Compound; Functional; Remark; Threshold shift [V]
amorphous SiO2/HfO2 with a mixed-oxide dipole layer (75% Rb, 25% Ge); ML-r²SCAN; "a learned potential made the glass; this method failed a lab check; the HfO2 is largely crystalline"; -1.631
amorphous SiO2/HfO2 with an oxide layer of 50% Hg and 50% Nb; ML-r²SCAN; "a learned potential made the glass; this method failed a lab check; the HfO2 is largely crystalline"; -0.589
amorphous SiO2/HfO2 with a mixed-oxide dipole layer (50% Ag, 50% Sr); ML-r²SCAN; "a learned potential made the glass; this method failed a lab check; the HfO2 is largely crystalline"; -1.169
CsO_x-inserted amorphous SiO2/HfO2 at a cation dose of 3.6×10¹⁴ cm⁻²; ML-r²SCAN; "a learned potential made the glass; this method failed a lab check; the HfO2 is largely crystalline"; -2.185
amorphous SiO2/HfO2 with a mixed-oxide dipole layer (50% Ho, 50% P); ML-r²SCAN; "a learned potential made the glass; this method failed a lab check; the HfO2 is largely crystalline"; -0.303
amorphous SiO2/HfO2 with a mixed-oxide dipole layer (75% Pr, 25% Mg); ML-r²SCAN; "a learned potential made the glass; this method failed a lab check; the HfO2 is largely crystalline"; -0.567
amorphous SiO2/HfO2 with a mixed-oxide dipole layer (50% W, 50% Y); ML-r²SCAN; "a learned potential made the glass; this method failed a lab check; the HfO2 is largely crystalline"; -0.237
amorphous SiO2/HfO2 with an oxide layer of 75% Li and 25% W; ML-r²SCAN; "a learned potential made the glass; this method failed a lab check; the HfO2 is largely crystalline"; -0.804
amorphous SiO2/HfO2 with a mixed-oxide dipole layer (50% Ba, 50% Pm); ML-r²SCAN; "a learned potential made the glass; this method failed a lab check; the HfO2 is largely crystalline"; -1.023
amorphous SiO2/HfO2 with a mixed-oxide dipole layer (50% Mg, 50% Sn); ML-r²SCAN; "a learned potential made the glass; this method failed a lab check; the HfO2 is largely crystalline"; -0.164
amorphous SiO2/HfO2 with a mixed-oxide dipole layer (75% Ac, 25% Ge); ML-r²SCAN; "a learned potential made the glass; this method failed a lab check; the HfO2 is largely crystalline"; -0.531
amorphous SiO2/HfO2 with an oxide layer of Y, at 10.9×10¹⁴ cations/cm²; ML-r²SCAN; "a learned potential made the glass; this method failed a lab check; the HfO2 is largely crystalline"; -0.389